Estimates for ideal, clean interfaces

formula	method	remark	result
rock-salt PaAs(100) with a fluorite-type PrH2(110) overlayer	surrogate r²SCAN+rVV10	-	work per unit area to separate the interface into two free surfaces 1.45 J/m²
Pm-3n Nb3Sn(100) on Pnma SrNbO3(101)	surrogate r²SCAN+rVV10	-	work per unit area to separate the interface into two free surfaces 2.54 J/m²
rhombohedral RbHoSe2(10-14) with a hexagonal LiPd(10-10) overlayer	surrogate r²SCAN+rVV10	this method failed a lab check: work of separation	work per unit area to separate the interface into two free surfaces 1.2 J/m²
C15 ZrW2(100) with a cubic ZrRh3(100) overlayer	surrogate r²SCAN+rVV10	-	work per unit area to separate the interface into two free surfaces 5.81 J/m²
B-terminated HfB2(0001) (aluminium diboride type) with a K(110) overlayer	surrogate r²SCAN+rVV10	this method has passed no lab check, and failed one on pairs that react	reversible work per unit area to separate the interface into two free surfaces 1.91 J/m²
rhombohedral SnSb2Te4(0001) with a tetragonal BaSe3(100) overlayer	surrogate r²SCAN+rVV10	-	work per unit area to separate the interface into two free surfaces 0.33 J/m²
cubic NaBr(110) with a tetragonal Ti3Ge(110) overlayer	surrogate r²SCAN+rVV10	this method failed a lab check: work of separation	work per unit area to separate the interface into two free surfaces 0.6 J/m²
P63/mmc BN(0001) on Fm-3m Li3Sb(111)	surrogate r²SCAN+rVV10	-	work per unit area to separate the interface into two free surfaces 0.3 J/m²